Approximate values from a learned model for known or invented materials:

Compound	Space group	Functional	Result
LiSb3O8	No. 166	ML-r²SCAN+rVV10 and HSE06	optical permittivity ε_opt 3.47
LaSmSiO5	No. 2	ML-r2SCAN	ε_elec from r2SCAN 3.65
CaBi2ZrS6	No. 12	ML-r²SCAN and HSE06	optical permittivity ε_opt 7.85
LuBiS3	Pnma	ML-r2SCAN	ε_elec from r2SCAN 8.1
AgZnGaTe3	No. 111	ML-r2SCAN	ε_elec from r2SCAN 9.5
HgZnSe2	No. 8	ML-HSE06	optical permittivity ε_opt 7.80
Be3As4Se	P-4m2	ML-HSE06	optical permittivity ε_opt 8.9
zinc selenite (ZnSeO3)	No. 62	ML-r2SCAN	ε_elec from r2SCAN 4.17